formula, space group, system, method, remark, result
Ta2Nb3Mo4, "Pmn2_1, no. 31", -, ML-r²SCAN, -, bulk modulus 225 GPa
amorphous Zr0.8Ga0.2O1.9 deposited on GaAs, -, -, ML-r2SCAN with hybrid band edges, a learned potential made the glass; this method failed a lab check, electron barrier 1.52 eV
Sc2GeS5, "Pmm2, no. 25", (010) slab, ML-r2SCAN+rVV10, -, surface energy 0.30 J/m²
HfMo3Cl10, "C2/m, no. 12", (31-1) slab, "ML-BEEF-vdW, on RPBE's structures", -, adsorption energy of S by BEEF-vdW 0.50 eV
SrV2O2F8, P21, -, ML-r2SCAN and r2SCAN+rVV10, -, electronic permittivity 2.57
ZnGa2TeSe3, "P1, no. 1", point defect Ag(Zn), ML-DD-RSH-CAM, further charges may be stable, transition level above valence band (+1/0) 0.08 eV
Ba4ZrNi3O12, "C2, no. 5", -, ML-r2SCAN+U, -, hole mass 5.8 m_e
Ag6MnF12, "R-3, no. 148", -, ML-r²SCAN, without LO-TO splitting, highest zone-center phonon frequency 546 cm⁻¹